Output of a DFT surrogate for real and hypothetical materials (not simulated directly).

Task: estimate the ML-r2SCAN with HSE06 band edges result for Al on Si's site in Cu2ZnSiS4 (Pmn21) (remark: further charges may be stable).
Answer: acceptor ionization energy (-/0) 0.1 eV